Compound; Symmetry; Method; Remark; Maximum zone-center phonon frequency (no LO-TO splitting) [cm^-1]
Gd2CO5; Pnma; ML-r2SCAN; without LO-TO splitting; 1572